Surrogate-model predictions

{"formula": "monoclinic hafnium oxide", "case": "niobium–tungsten defect pair (Nb_Hf–W_Hf)", "xc": "estimated DFT-HSE06", "association energy for Nb_Hf^{+} + W_Hf^{2+} → (Nb_Hf-W_Hf)^{3+} (isolated defects minus complex) [eV]": -0.23}